titanium dioxide (110) (P4_2/mnm)/gold(III) oxide (110) (Fdd2) heterointerface
functional: ML-r2SCAN+rVV10 with HSE06 band edges
valence band offset E_v(TiO2) − E_v(Au2O3): -0.70 eV